ML estimates for known or invented materials

ML-r2SCAN with HSE06 band edges run on AgRb₅P₂ (R3̄m), Va_Rb, at the allowed chemical potentials that minimize its formation energy (remark: further charges may be stable) finished: ΔHf (EF = E_VBM + Eg/2) = 0.7 eV
an ML model of the study of a defect (r2SCAN, against HSE06's band edges) run on NbBe₃N₃ (P6̄m2), Zr_Nb (remark: further charges may be stable) finished: formation energy of the defect with the Fermi level at mid-gap, under growth conditions that favour it = 0.1 eV
ML-r2SCAN+rVV10 with HSE06 band edges run on Ga₃BSb₄ (I4̄2m), Va_Ga, at the allowed chemical potentials that minimize its formation energy (remark: further charges may be stable) finished: ΔHf (EF = E_VBM + Eg/2) = 1.7 eV
ML-r2SCAN with HSE06 band edges run on Na₃BP₂ (P2₁/c), S_P, at the allowed chemical potentials that minimize its formation energy (remark: further charges may be stable) finished: ΔHf (EF = E_VBM + Eg/2) = 1.8 eV
ML-r2SCAN with HSE06 band edges run on W₄Al₂Ba₃N₁₀ (Cm), Zn_W, at the allowed chemical potentials that minimize its formation energy (remark: further charges may be stable) finished: ΔHf (EF = E_VBM + Eg/2) = 2.8 eV
ML-r2SCAN with HSE06 band edges run on InF3 (R-3c), Fe on In's site, in the growth that favours it most (remark: further charges may be stable) finished: ΔHf (EF = E_VBM + Eg/2) = -0.1 eV
ML-r2SCAN with HSE06 band edges run on In₂Zn₄O₇ (P6₃/mmc), Pt_In, at the allowed chemical potentials that minimize its formation energy (remark: further charges may be stable) finished: ΔHf (EF = E_VBM + Eg/2) = 1.4 eV
ML-r2SCAN with HSE06 band edges run on Ba2SiO4 (Pnma), P on O's site, in the growth that favours it most (remark: further charges may be stable) finished: ΔHf (EF = E_VBM + Eg/2) = 2.9 eV
ML-r2SCAN with HSE06 band edges run on TaLiO₃ (R3c), Tm_Li, at the allowed chemical potentials that minimize its formation energy (remark: further charges may be stable) finished: ΔHf (EF = E_VBM + Eg/2) = -2.2 eV
ML-r2SCAN with HSE06 band edges run on Be₄HgTe₄Se (Cm), Va_Be, at the allowed chemical potentials that minimize its formation energy (remark: further charges may be stable) finished: ΔHf (EF = E_VBM + Eg/2) = 0.1 eV
an ML model of the study of a defect (r2SCAN, against HSE06's band edges) run on GaZn₃AgS₅ (P1), Sn_Ga (remark: further charges may be stable) finished: formation energy of the defect with the Fermi level at mid-gap, under growth conditions that favour it = 0.6 eV
an ML model of the study of a defect (r2SCAN, against HSE06's band edges) run on AlCr₃O₆ (R3̄), Naᵢ (remark: further charges may be stable) finished: formation energy of the defect with the Fermi level at mid-gap, under growth conditions that favour it = 3.6 eV
ML-r2SCAN with HSE06 band edges run on C₂₁H₂₅NO₆ (P1), Va_N, at the allowed chemical potentials that minimize its formation energy (remark: further charges may be stable) finished: ΔHf (EF = E_VBM + Eg/2) = 1.4 eV
ML-r2SCAN+rVV10 with HSE06 band edges run on Bi₂Ba₃Te₂S₄ (R3̄m), Va_Bi, at the allowed chemical potentials that minimize its formation energy (remark: further charges may be stable) finished: ΔHf (EF = E_VBM + Eg/2) = 1.5 eV
ML-r2SCAN with HSE06 band edges run on Be₃MgSe₃S (Pm), N_Se, at the allowed chemical potentials that minimize its formation energy (remark: further charges may be stable) finished: ΔHf (EF = E_VBM + Eg/2) = 1.1 eV
ML-r2SCAN with HSE06 band edges run on ErNaS₂ (R3̄m), Mg_Er, at the allowed chemical potentials that minimize its formation energy (remark: further charges may be stable) finished: ΔHf (EF = E_VBM + Eg/2) = -0.2 eV
ML-r2SCAN with HSE06 band edges run on ScCuO2 (R-3m), interstitial H, in the growth that favours it most (remark: further charges may be stable) finished: ΔHf (EF = E_VBM + Eg/2) = 1.7 eV
ML-r2SCAN with HSE06 band edges run on RaTa2O6 (Cmcm), Cl on O's site, in the growth that favours it most (remark: further charges may be stable) finished: ΔHf (EF = E_VBM + Eg/2) = 0.2 eV
ML-r2SCAN with HSE06 band edges run on KMgF3 (Pm-3m), interstitial H, in the growth that favours it most (remark: further charges may be stable) finished: ΔHf (EF = E_VBM + Eg/2) = 2.3 eV
ML-r2SCAN with HSE06 band edges run on Cs5GeP3 (Pnma), Ge vacancy, in the growth that favours it most (remark: further charges may be stable) finished: ΔHf (EF = E_VBM + Eg/2) = 0.7 eV
an ML model of the study of a defect (r2SCAN, against HSE06's band edges) run on MgGa2O4 (P2/c), interstitial H (remark: further charges may be stable) finished: formation energy of the defect with the Fermi level at mid-gap, under growth conditions that favour it = 0.6 eV
ML-r2SCAN+rVV10 with HSE06 band edges run on BaNaAs (P6̄m2), Baᵢ, at the allowed chemical potentials that minimize its formation energy (remark: further charges may be stable) finished: ΔHf (EF = E_VBM + Eg/2) = 2.2 eV
ML-r2SCAN+rVV10 with HSE06 band edges run on Sc₄YTb₃S₁₂ (Fmm2), Yᵢ, at the allowed chemical potentials that minimize its formation energy (remark: further charges may be stable) finished: ΔHf (EF = E_VBM + Eg/2) = 0.3 eV
ML-r2SCAN with HSE06 band edges run on 4M-YSeF, Bᵢ, at the allowed chemical potentials that minimize its formation energy (remark: further charges may be stable) finished: ΔHf (EF = E_VBM + Eg/2) = 3.6 eV